Rough figures, taken from calculations and perturbed at random

We ran approximate HSE06 on one Si atom in place of a host C atom directly beside the Mg_Si substitutional defect in 4H-SiC in P63mc and found that its ε(-1/-2) above the valence band maximum is 2.22 eV.

When the Ba_Hf-N_O pair in monoclinic HfO2 in P21/c is calculated with approximate HSE06 (remark: Ba_Hf–N_O(+4) may not be converged; the host may rearrange around Ba_Hf–N_O(+3); the host may rearrange around Ba_Hf–N_O(+4)), the (+4/+3) level measured from the valence band maximum is 0.26 eV.

We ran approximate HSE06 on the Pd_Si-H_i pair in diamond cubic Si in Fd-3m and found that its +1/0 ionization level above the VBM is 0.76 eV.

When the 1NN complex of a single N atom replacing O with the Y_Hf substitutional defect in zircon-type HfSiO4 is calculated with approximate HSE06 (remark: N_O–Y_Hf(+4) may not be converged; the host may rearrange around N_O–Y_Hf(+1); the host may rearrange around N_O–Y_Hf(+4)), the position of the +4/+1 level above the VBM is 2.42 eV.